Neural-network predictions for real and hypothetical materials

Calculations on MgCaSr2Te4 (P2/m, #10) with ML-r2SCAN+rVV10 and r2SCAN yield an effective mass of the hole polaron of 0.69 m₀.
With ML-DFT-r2SCAN, we obtain for LaN2 (I4/mmm, #139) an effective mass of the hole polaron of 1.64 m₀.